Compound & Method & Remark & Elastic modulus (E) [GPa] \\
\hline
amorphous Ag–In–Se (24 at.% Ag, 16 at.% In and 60 at.% Se) & ML-r2SCAN+rVV10 & a learned potential made the glass & 33.4 \\
amorphous Si96Mo4 oxynitride with 17% N & ML-r2SCAN+rVV10 & a learned potential made the glass & 92 \\
amorphous SrTiO$_{x}$ (Sr:Ti = 54:46) & ML-r2SCAN+rVV10 & a learned potential made the glass & 69 \\
amorphous Ni69Ti22Co9 & ML-r2SCAN & a learned potential made the glass; the modulus is about 15% above a fully relaxed glass's & 132 \\
amorphous Sb24As32Ge8Se36 & ML-r2SCAN+rVV10 & a learned potential made the glass & 22.8 \\
amorphous BiTaGaAlO$_{x}$ (Bi:Ta:Ga:Al = 50:26:18:6) & ML-r2SCAN+rVV10 & a learned potential made the glass & 65 \\
amorphous Mg56Li23Si21 oxide & ML-r2SCAN+rVV10 & a learned potential made the glass & 103 \\
amorphous Ga–Ge–Si–Se (19 at.% Ga, 9 at.% Ge, 35 at.% Si and 37 at.% Se) & ML-r2SCAN+rVV10 & a learned potential made the glass & 59 \\
amorphous Hf-Y-O-N (cation ratio Hf:Y = 72:28, N/(N+O) = 0.42) & ML-r2SCAN+rVV10 & a learned potential made the glass & 143 \\
amorphous Si0.55Hf0.38Ba0.07Ox & ML-r2SCAN+rVV10 & a learned potential made the glass & 79 \\
amorphous H43C31Si26 at 2.482 g/cm³ & ML-r2SCAN+rVV10 & a learned potential made the glass & 198 \\
amorphous Ge15S69Te16 & ML-r2SCAN+rVV10 & a learned potential made the glass & 13.3 \\